{"formula": "C6H6N4O4", "sg": "P-1", "xc": "ML-r2SCAN+rVV10", "formation energy [eV/atom]": -0.2}
{"formula": "Cd2SeS", "sg": "P-4m2", "case": "Pm on Cd's site, in the growth that favours it most", "xc": "ML-r2SCAN+rVV10 with HSE06 band edges", "remark": "further charges may be stable", "E_form (EF at midgap) [eV]": 0.6}
{"formula": "amorphous 38.9In2O3·28.3Ga2O3·23SnO2·9.7Nb2O5", "xc": "ML-r2SCAN+rVV10", "remark": "a learned potential made the glass", "density [g cm⁻³]": 6.1}
{"formula": "Y2BiN", "sg": "Cmcm", "xc": "ML-r2SCAN meta-GGA", "plasma energy ħω_p [eV]": 2.0}
{"formula": "Nb16Cr3Ge12Ru", "sg": "I-43m", "case": "neutral Nb vacancy defect (Vac_Nb), Nb-rich limit", "xc": "ML-r2SCAN meta-GGA", "energy of formation [eV]": 1.4}
{"formula": "amorphous Co44Fe30B26", "xc": "ML-r2SCAN meta-GGA", "remark": "a learned potential made the glass", "ΔEf [eV/atom]": 0.0}
{"formula": "Nb4TaSi3", "sg": "I4/mcm", "case": "(321) surface", "xc": "ML-r2SCAN meta-GGA", "electron work function [eV]": 4.1}
{"formula": "trigonal MgO2H2 (0001) contacted by C15 LuIr2 (111)", "xc": "ML-r2SCAN+rVV10 with HSE06 band edges", "remark": "this method failed a lab check", "φBn [eV]": 1.3}